Predictions of a model fitted to DFT

Task: estimate the ML-r²SCAN+rVV10 result for the P6$_{3}$/mmc LaSeF (10$\bar{1}$2)/Fm$\bar{3}$m BaF$_{2}$ (111) interface (remark: this method failed a lab check).
Answer: work of separation W$_{sep}$ 0.84 J/m²

Q: What does ML-r2SCAN give for a (11$\bar{2}$0)-oriented surface of rhombohedral SrIrAs$_{2}$ (space group R$\bar{3}$m)?
A: The workfunction is 3.64 eV.

Task: estimate the ML model of a dielectric-dependent hybrid+SOC result for the junction between KTaO$_{3}$ and PbHfO$_{3}$, pseudomorphic on LaGaO$_{3}$(001) (remark: this method failed a lab check).
Answer: electron barrier from KTaO$_{3}$ into PbHfO$_{3}$ 0.36 eV

Task: estimate the ML-r2SCAN result for rhombohedral La$_{5}$Th$_{3}$Ge$_{6}$ (space group R3).
Answer: resistivity ρ at 300 K 225 uOhm cm

Task: estimate the ML-r2SCAN result for a (10$\bar{1}$0)-oriented surface of hexagonal Ti$_{5}$ZnGa$_{3}$ (space group P6$_{3}$/mcm).
Answer: C adsorption energy (r2SCAN) 0.69 eV

Task: estimate the ML-r2SCAN result for a (01$\bar{1}$2)-oriented surface of rhombohedral Li$_{5}$Mg$_{3}$Cd$_{7}$Cu$_{4}$ (space group R3).
Answer: workfunction 3.49 eV

Q: What does ML-r2SCAN give for a (10$\bar{1}$1)-oriented surface of hexagonal In (space group P6$_{3}$/mmc)?
A: The workfunction is 3.95 eV.

Task: estimate the ML model of a dielectric-dependent hybrid+SOC result for Ba0.5Pb0.5TiO3/La0.5Bi0.5ScO3 on SrTiO3(001) (remark: this method failed a lab check).
Answer: hole barrier from Ba$_{0.5}$Pb$_{0.5}$TiO$_{3}$ into La$_{0.5}$Bi$_{0.5}$ScO$_{3}$ -0.01 eV